## CaSb3Si (P4/nmm), (201) surface
ML-r2SCAN results
surface energy per unit area: 0.4 J m⁻²

## Zr3TiSn4O12 (Pm), (101) surface plane
ML-r2SCAN results
surface energy per unit area: 0.8 J m⁻²

## Hg3Bi3InTe8 (R-3m), (01-12) surface plane
ML-r2SCAN+rVV10 results
surface energy per unit area: 0.4 J m⁻²

## Pt7Ga (Fm-3m), (311) surface plane
ML-r2SCAN results
surface energy per unit area: 1.8 J m⁻²

## Mg3BeSe4 (I-42m), (100) surface plane
ML-r2SCAN+rVV10 results
surface energy per unit area: 0.7 J m⁻²

## Hg3HO4 (C2/m), (100) surface plane
ML-r2SCAN+rVV10 results
surface energy per unit area: 0.4 J m⁻²

## ZnMo2O7 (Pa-3), (100) surface plane
ML-r2SCAN results
surface energy per unit area: 0.2 J m⁻²

## ZnRuCo2 (Fm-3m), (111) surface plane
ML-r2SCAN results
surface energy per unit area: 2.2 J m⁻²

## HgCaTi2S6 (Amm2), (100) surface
ML-r2SCAN+rVV10 results
surface energy per unit area: 0.5 J m⁻²

## KScAs2Se5 (P1), (010) surface plane
ML-r2SCAN results
surface energy per unit area: 0.2 J m⁻²

## In3Rh2 (R-3), (21-31) surface plane
ML-PBEsol results
surface energy per unit area: 1.2 J m⁻²

## Sc3Mg3Pd2 (P-62m), (10-10) surface plane
ML-r2SCAN results
surface energy per unit area: 1.1 J m⁻²